| compound | symmetry | functional | remark | result |
|---|---|---|---|---|
| HfLi3Se8Y3 | #166 | ML-r2SCAN + SOC | - | SOC-induced valence-band spin splitting 0.0 meV |
| BaLa2Pd2 | #127 | ML-r2SCAN meta-GGA | probably metallic, and in good metals electrons carry most of the heat | minimum phonon thermal conductivity 0.30 W/m-K |
| BaNb2O6 | #12 | ML-r2SCAN meta-GGA | - | IIR of the strongest band 3095 km/mol |
| Pt6Sb6Y2Zr3 | #8 | ML-DFT (PBEsol) | - | Young's modulus 136 GPa |
| Au2Pd6Zn | #12 | ML-r2SCAN meta-GGA | - | ΔEf with SOC -0.2 eV atom⁻¹ |
| K3P | #194 | ML-r2SCAN+rVV10 shifted to the HSE06 gap | - | real part of the refractive index at 589 nm with the electric field perpendicular to c 2.7 |
| BiCrF5 | #15 | ML-r2SCAN+U | - | cv at 298 K 0.43 J/g·K |
| As2Ca4O3P4Sr8 | #139 | ML-r2SCAN+rVV10 | - | dE_g/dP -28 meV/GPa |
| Ir6Y12Zn | #204 | ML-r2SCAN meta-GGA | - | elastic tensor component C44 26 GPa |
| WSbOF9 | P21/c | ML-r2SCAN and r2SCAN+rVV10 | - | sub-bandgap reflectance 0.041 |
| ordered Mg0.5Cd0.5S | #115 | ML-r2SCAN meta-GGA | - | zero-point energy 39 meV/atom |
| NiSiY2 | #38 | ML-r2SCAN meta-GGA | - | crystallographic density Dx 5.1 g/cm³ |